Approximate values from a learned model for materials that may not exist.

Within ML-DFT-r2SCAN, B2 Cd1 F14 Fr2 Zr1 (P-1, #2) is found to have a ∂E_g/∂p of 78 meV/GPa.
Se5 Y2 Zr1 (Pnma, #62) was studied in ML-DFT-r2SCAN, where its ∂E_g/∂p equals -19 meV/GPa.